Within ML-r²SCAN with HSE06 band edges, O vacancy in LiCaPO4 (space group P31c) (remark: further charges may be stable) is found to have a transition level above valence band (+1/0) of 2.7 eV.
Within ML-r²SCAN+rVV10, monolayer BiOCl on PdTe2 is found to have a unrelaxed work of separation of 0.2 J/m².